compound, symmetry, theory, result
CsSrSi9, P-62m, ML-r2SCAN, maximum phonon frequency 456 cm^-1
Ru4BeRh5, P4/mmm, ML-r2SCAN, lowest bulk plasmon energy 10.6 eV